Provenance: each value below was estimated by a machine-learned model emulating the named method, and none was calculated or measured. Some random noise has been added.

The entry for one Al atom in an interstitial position at the interface between Pt (fcc) and SiGe(110) (remark: an idealized interface) records the estimated r2SCAN dopant segregation energy (best interface site relative to the semiconductor interior, negative if the interface is preferred) as -3.98 eV.
The table lists the estimated HSE06 pair stabilization energy (energy saved by combining two neutral defects into a neutral complex) for the Cu_i defect in the first coordination shell of the Ru-on-Cd substitution in CdTe (F-43m) as 0.8 eV.
With exchange and correlation described by estimated HSE06, the pair binding energy (neutral charge states, negative if unbound) for the nearest-neighbour pair of the Sn-on-Si substitution and Se on the O sublattice in α-quartz SiO2 is about 1.20 eV.
In the case of a single P atom replacing O next to Ag at a site normally held by La in hexagonal La2O3 (remark: all defects neutral), the binding energy from estimated HSE06 is 0.8 eV.
The estimated r2SCAN data give the interfacial dopant segregation energy for the Ir2Si/Ge(111) heterointerface hosting the N-on-Ge substitution (remark: an idealized interface) as -1.54 eV.
